Estimated by a model fitted to DFT

With ML-predicted r2SCAN+rVV10, we obtain for the cubic CoGa(110)/cubic Ir(111) interface a work of separation of 4.7 J m⁻².
With ML-predicted r2SCAN+rVV10, we obtain for Sn(100)/Hf-terminated SrHfO3(010) (remark: this method failed a lab check: a work of adhesion's change between two substrates) a work of separation of 0.7 J m⁻².
With ML-predicted r2SCAN+rVV10, we obtain for the hexagonal Ti5Si3(0001)/GaSe(0001) (P63/mmc) interface (remark: this method failed a lab check: work of separation) a work of separation of 0.9 J m⁻².
With ML-predicted r2SCAN+rVV10, we obtain for the trigonal Pr2O3(0001)/hexagonal WSe2(0001) interface a work of separation of 0.4 J m⁻².
Calculations on the hexagonal Hf(10-10)/hexagonal Tl(10-10) interface with ML-predicted r2SCAN+rVV10 yield a work of separation of 2.1 J m⁻².
Calculations on the orthorhombic Ni2Si(001)/orthorhombic ScSi(010) interface with ML-predicted r2SCAN+rVV10 yield a work of separation of 3.5 J m⁻².
With ML-predicted r2SCAN+rVV10, we obtain for the tetragonal HfH2(112)/HfO2(100) (Pca21) interface (remark: this method failed a lab check: work of separation) a work of separation of 1.6 J m⁻².
With ML-predicted r2SCAN+rVV10, we obtain for the cubic CeO2(110)/rhombohedral InSe(0001) interface a work of separation of 0.3 J m⁻².
Calculations on the cubic HfO2(111)/cubic SrSe(100) interface with ML-predicted r2SCAN+rVV10 yield a work of separation of 0.6 J m⁻².
With ML-predicted r2SCAN+rVV10, we obtain for the cubic TiW(110) [bcc (110)]/cubic Pd16S7(110) interface a work of separation of 4.4 J m⁻².
With ML-predicted r2SCAN+rVV10, we obtain for the monoclinic HfTe3(001)/tetragonal Pt2Si(112) interface a work of separation of 0.9 J m⁻².
Calculations on Fe(110)/Mo-terminated MoB2(0001) with ML-predicted r2SCAN+rVV10 (remark: this method has passed no lab check, and failed one on pairs that react) yield a work of separation of 5.1 J m⁻².
Calculations on the cubic TiC(100)/cubic YNiBi(100) interface with ML-predicted r2SCAN+rVV10 (remark: this method failed a lab check: work of separation) yield a work of separation of 1.7 J m⁻².
With ML-predicted r2SCAN+rVV10, we obtain for the orthorhombic TaNi3(010)/rhombohedral Pt2Te3(0001) interface a work of separation of 2.2 J m⁻².
With ML-predicted r2SCAN+rVV10, we obtain for the rhombohedral Al2O3(01-12)/orthorhombic YFeO3(110) interface a work of separation of 2.4 J m⁻².
Calculations on the monoclinic InNbO4(110)/tetragonal CuGaS2(110) interface with ML-predicted r2SCAN+rVV10 yield a work of separation of 1.1 J m⁻².
With ML-predicted r2SCAN+rVV10, we obtain for the tetragonal MnGa(001)/cubic Na(100) interface a work of separation of 1.3 J m⁻².
With ML-predicted r2SCAN+rVV10, we obtain for the tetragonal Mo2B(001)/tetragonal InGaP2(001) [zincblende (100)] interface (remark: this method failed a lab check: work of separation) a work of separation of 3.6 J m⁻².
With ML-predicted r2SCAN+rVV10, we obtain for the tetragonal IrO2(100)/hexagonal ZrTe(11-20) interface a work of separation of 3.6 J m⁻².
Calculations on I4/mmm WSi2(101) on Fm-3m Ir(111) with ML-predicted r2SCAN+rVV10 yield a work of separation of 4.7 J m⁻².
Calculations on the monoclinic TaTe2(20-1)/hexagonal TaB2(0001) interface with ML-predicted r2SCAN+rVV10 yield a work of separation of 1.6 J m⁻².
Calculations on the cubic PrHg(111)/trigonal SiO2(10-10) interface with ML-predicted r2SCAN+rVV10 (remark: this method failed a lab check: work of separation) yield a work of separation of 2.9 J m⁻².
Calculations on the cubic ZrW2(110)/rhombohedral RbLaS2(10-14) interface with ML-predicted r2SCAN+rVV10 (remark: this method failed a lab check: work of separation) yield a work of separation of 1.7 J m⁻².
With ML-predicted r2SCAN+rVV10, we obtain for the monoclinic Pd7Se2(10-1)/cubic YIr2(100) interface a work of separation of 3.5 J m⁻².
Calculations on the hexagonal ZnS(10-10)/tetragonal ZrO2(101) interface with ML-predicted r2SCAN+rVV10 yield a work of separation of 1 J m⁻².
With ML-predicted r2SCAN+rVV10, we obtain for the orthorhombic LiC(011)/rhombohedral GaGeTe(0001) interface a work of separation of 0.3 J m⁻².
With ML-predicted r2SCAN+rVV10, we obtain for the tetragonal Gd2BiO2(001)/cubic VN(100) interface a work of separation of 2.4 J m⁻².
With ML-predicted r2SCAN+rVV10, we obtain for the orthorhombic NiB(010)/tetragonal HgCdTe2(001) [zincblende (100)] interface (remark: this method failed a lab check: work of separation) a work of separation of 0.8 J m⁻².
Calculations on Pm-3m LaPd3(111) on Fm-3m Li2S(111) with ML-predicted r2SCAN+rVV10 (remark: this method failed a lab check: work of separation) yield a work of separation of 0.8 J m⁻².
Calculations on the orthorhombic HfGe2(010)/cubic SrMg(100) interface with ML-predicted r2SCAN+rVV10 yield a work of separation of 2 J m⁻².
Calculations on Pnma Ni3B(010) on P21/m TiS3(001) with ML-predicted r2SCAN+rVV10 (remark: this method failed a lab check: work of separation) yield a work of separation of 2.4 J m⁻².
Calculations on Y(0001)/Ta3N5(110) with ML-predicted r2SCAN+rVV10 (remark: this method failed its lab check) yield a work of separation of 2.6 J m⁻².